# Predictions of a model fitted to DFT for real and hypothetical materials (not first-principles results)

Q: What does ML-r2SCAN+rVV10 give for AlWO5 (Pc)?
A: The E_form (SOC) is -2.46 eV per atom.

Q: What does ML-DFT-r2SCAN give for Dy3Al5Zn2B14 (Amm2)?
A: The E_form (SOC) is -0.43 eV per atom.